Estimates from a network trained on simulations for materials that may not exist.

With ML-r2SCAN meta-GGA, we obtain for LaPuO5 in C2/c, monoclinic an effective mass of holes in the c direction of 2.04 m0.
With ML-r2SCAN+rVV10, we obtain for KTlBr4 in Pnna, orthorhombic an effective mass of holes in the c direction of 6.1 m0.
Calculations on K3SiS3 in C2/m, monoclinic with ML-r2SCAN+rVV10 yield an effective mass of holes in the c direction of 2.04 m0.
Calculations on CaCdAsI in R-3m with ML-r2SCAN+rVV10 yield an effective mass of holes in the c direction of 14.6 m0.